ordered Na1.5Li1.5N (#11)
functional: ML-r²SCAN
mean lattice thermal conductivity with one isotope of each element at 300 K by the Boltzmann equation in r2SCAN: 3.01 W/(m K)

Zr5FeZn2 (#55)
functional: ML-r²SCAN
plasma frequency: 2.28 eV

Pr3Nd6Sc7O24 (#6)
functional: ML-HSE06
remark: 4f levels left out
predicted band gap: 5.80 eV

In0.1875Al0.8125As0.5P0.5–Al0.875Ga0.125As0.4375P0.5625 heterointerface on GaAs(001)
functional: ML-HSE06+SOC
remark: this method failed a lab check
electron barrier from the first layer into the second: -0.14 eV